# Values estimated by a neural network for real and hypothetical materials (not first-principles results)

Calculations on Eu3Tl2 in C2/c, No. 15 with ML-r2SCAN yield an interband ε2 (0.75 eV) of 42.9.

Calculations on Hf5Fe12Sn8As20 in P-31m with ML-r2SCAN+rVV10 yield an interband ε2 (0.75 eV) of 35.1.

With ML-r2SCAN, we obtain for MgAgAu6 in P-6m2 an interband ε2 (0.75 eV) of 40.3.

With ML-r2SCAN, we obtain for Ba2AgZn4Ge3 in P-4m2 an interband ε2 (0.75 eV) of 25.2.

Calculations on Zr2Ti2Al3Ga in I213, No. 199 with ML-r2SCAN yield an interband ε2 (0.75 eV) of 44.9.

With ML-r2SCAN, we obtain for CaMgRh2In4 in Amm2, No. 38 an interband ε2 (0.75 eV) of 44.0.

Calculations on Zr9Sc9Ta2Ga4 in P-1, No. 2 with ML-r2SCAN yield an interband ε2 (0.75 eV) of 57.

Calculations on Mn15Ni16Sn in Fm-3m, No. 225 with ML-r2SCAN yield an interband ε2 (0.75 eV) of 17.6.